Predictions of a model fitted to DFT for known or invented materials:

Calculations on LaRaTeClO (space group P1, triclinic) with ML-r²SCAN+rVV10 yield an average electron effective mass of 0.81 m_0. Calculations on ThRh2As (space group Cmcm) with ML-r²SCAN+rVV10 yield a predicted band gap E_g of 0.00 eV. Calculations on Ti9Cu2Si3Hg4Ir12 (space group P-1) with ML-DFT (PBEsol) yield a ρ(300 K) of 61 μΩ cm. Calculations on Ni3Co6Ga3Tl16 (space group R-3, rhombohedral) with ML-r2SCAN meta-GGA yield a B_0 of 43.4 GPa. With ML-r2SCAN meta-GGA, we obtain for AlZn3 (space group Pmmm, orthorhombic) a plasma frequency of 9.91 eV. With ML-r²SCAN+rVV10 with HSE06 band edges, we obtain for a Co-for-Y substitution in AgYCaTe3 (space group P21/m, monoclinic) (remark: further charges may be stable) a (1+/0) CTL above the VBM of 0.01 eV. Calculations on CoZn3Ca8Si8O28 (space group P-4, tetragonal) with ML-r²SCAN+U (remark: without LO-TO splitting) yield a highest optical phonon frequency at Γ of 1043 1/cm. Calculations on the interchange of one Te atom and one P atom in ZnPTeO5F (space group P21, monoclinic) (charge: 0) with ML-r2SCAN meta-GGA yield an E_f (close antisite pair) of 2.84 eV. With ML-r²SCAN+rVV10 with HSE06 band edges, we obtain for I-42d CuInS2(110) on Fd-3m C(111) a valence-band offset (CuInS2 minus C) of 0.39 eV. Calculations on R-3m Bi3Se4(0001) on P4/nmm LaOF(001) with ML-r²SCAN+rVV10 with HSE06 band edges (remark: this method failed a lab check) yield an n-type barrier height of 4.19 eV. With ML-r2SCAN meta-GGA, we obtain for Sc6Y2O (space group P-3m1) a heat of formation of -0.67 eV/atom. With ML-rev-vdW-DF2, we obtain for a (0001)-oriented surface of Al2Sc2Te5 (space group P-3m1, trigonal) a WF of 4.05 eV.